Estimates for ideal, clean interfaces

1. HoMg (110) on top of Rb2PtS2 (001): ML-estimated r²SCAN+rVV10 (remark: this method failed a lab check: work of separation) work of separation 0.5 J/m²
2. Ti6O (0001) on top of YRh2 (111): ML-estimated r²SCAN+rVV10 work of separation 3.9 J/m²
3. BiTi8O7 (010) on top of Ti2InN (0001): ML-estimated r²SCAN+rVV10 work of separation 3.4 J/m²
4. cubic CdS (110) on top of ZnSnP2 (110): ML-estimated r²SCAN+rVV10 work of separation 1.5 J/m²
5. V (110) on top of tetragonal HfO2 (101): ML-estimated r²SCAN+rVV10 (remark: this method failed a lab check: work of separation) work of separation 2.6 J/m²
6. Pnma YF3(101) on C2/c LuNbO4(010): ML-estimated r²SCAN+rVV10 work of separation 0.9 J/m²
7. Im-3m Ir3Ge7(100) on P4/mmm CoPt(001): ML-estimated r²SCAN+rVV10 work of separation 3.7 J/m²
8. Fm-3m PbF2(110) on Cmc21 Sr2Nb2O7(010): ML-estimated r²SCAN+rVV10 work of separation 1 J/m²
9. NiGe (011) on top of BeO (10-10): ML-estimated r²SCAN+rVV10 (remark: this method failed a lab check: work of separation) work of separation 0.6 J/m²
10. VIr3 (111) on top of AlTi4N3 (0001): ML-estimated r²SCAN+rVV10 work of separation 6 J/m²
11. I41md TaP(101) on Pnma LaInO3(001): ML-estimated r²SCAN+rVV10 (remark: this method failed a lab check: work of separation) work of separation 2.6 J/m²
12. HfRu (100) on top of Fe (110): ML-estimated r²SCAN+rVV10 work of separation 4.4 J/m²